Surrogate-model predictions

HfO2 in P21/c, interstitial Co atom, q = +1, monoclinic; ML-estimated r2SCAN; diffusion barrier: 3.08 eV
alpha-Al2O3 in R-3c, Cu at an Al site paired with an In_Al substitution; surrogate HSE06 (remark: shallow levels aren't counted); -1/-2 level below the conduction band minimum: 4.16 eV